A fitted model's guesses.

[ML-r²SCAN+rVV10] SbAs2S10 [Pnma]: average electron effective mass = 1.54 mₑ
[ML-r²SCAN+rVV10] CaIn2P2 [C2/m, monoclinic]: average electron effective mass = 0.30 mₑ
[ML-r²SCAN+rVV10] CuHgSCl [Pbam, orthorhombic]: average electron effective mass = 0.34 mₑ
[ML-r²SCAN+rVV10] C19H15NO5 [P-1, triclinic]: average electron effective mass = 8.7 mₑ
[ML-r²SCAN+rVV10] Pb3Ca2Se8 [C2/m, monoclinic]: average electron effective mass = 0.29 mₑ
[ML-r²SCAN] AlGaAg2S4O16 [C2/m, monoclinic]: average electron effective mass = 0.57 mₑ
[ML-r²SCAN] Pb4Sn2TaAsO13 [C2]: average electron effective mass = 0.35 mₑ
[ML-r²SCAN] K3InF6 [Pn-3, cubic]: average electron effective mass = 0.64 mₑ
[ML-r²SCAN] CdC7H2O6·3H2O [P1]: average electron effective mass = 5.4 mₑ
[ML-r²SCAN+rVV10] BaAg2GeSe4 [I222]: average electron effective mass = 0.32 mₑ
[ML-r²SCAN] GdBe3As3 [R-3, rhombohedral]: average electron effective mass = 0.52 mₑ
[ML-r²SCAN+U] KCeNiWO6 [R3m]: average electron effective mass = 6.6 mₑ